Surrogate-model predictions

formula  theory  remark  result
P-421m BaS3(100) on C2/c Y2SiO5(10-1)  ML-predicted r2SCAN+rVV10  -  work per unit area to separate the interface into two free surfaces 0.65 J/m²
tetragonal Hf2Ge(101) on a cubic BaZrO3(100) substrate  ML-predicted r2SCAN+rVV10  this method failed a lab check: work of separation  work per unit area to separate the interface into two free surfaces 1.73 J/m²
orthorhombic TiSi(110) on an orthorhombic Zn2SnO4(100) [spinel (110)] substrate  ML-predicted r2SCAN+rVV10  this method failed a lab check: work of separation  work per unit area to separate the interface into two free surfaces 2.03 J/m²
cubic ScNi2(111) on a tetragonal NbIr(100) substrate  ML-predicted r2SCAN+rVV10  -  work per unit area to separate the interface into two free surfaces 4.58 J/m²
Amm2 KNbO3(100) on I4mm Pb2ZrTiO6(110) [perovskite (100)]  ML-predicted r2SCAN+rVV10  -  work per unit area to separate the interface into two free surfaces 1.22 J/m²
cubic YPt3(111) on a hexagonal ZrTe(10-11) substrate  ML-predicted r2SCAN+rVV10  -  work per unit area to separate the interface into two free surfaces 3.23 J/m²
Pm-3m TmTl(100) on Pm-3m YPd3(100)  ML-predicted r2SCAN+rVV10  -  work per unit area to separate the interface into two free surfaces 3.69 J/m²
cubic TiPtGe(100) on an orthorhombic CaNb2O4(100) substrate  ML-predicted r2SCAN+rVV10  -  work per unit area to separate the interface into two free surfaces 1.72 J/m²
I41/amd Sn(110) on Fm-3m Na2Te(110)  ML-predicted r2SCAN+rVV10  this method failed a lab check: work of separation  work per unit area to separate the interface into two free surfaces 0.45 J/m²
hexagonal CaAgAs(10-10) on a SnSe(100) [Pnma] substrate  ML-predicted r2SCAN+rVV10  -  work per unit area to separate the interface into two free surfaces 0.96 J/m²
Zn(0001) on a Ti2N(110) substrate  ML-predicted r2SCAN+rVV10  this method has passed no lab check, and failed one on pairs that react  reversible work per unit area to separate the interface into two free surfaces 2.77 J/m²
P4/mmm FePt(101) on I4/mcm Zr2Si(001)  ML-predicted r2SCAN+rVV10  -  work per unit area to separate the interface into two free surfaces 4.04 J/m²